compound; symmetry; theory; refractive index in the long-wavelength limit
triclinic C13H16N4PtS4; P-1, triclinic; ML-r2SCAN+rVV10 shifted to the HSE06 gap; 2.23